Machine-learning estimates:

[ML-DFT (r2SCAN)] Ga in the Au matrix (T = 750 K): Gibbs free energy of grain boundary segregation = -0.3 eV
[ML-DFT (r2SCAN)] In in the Ti matrix (T = 550 K): Gibbs free energy of grain boundary segregation = -0.2 eV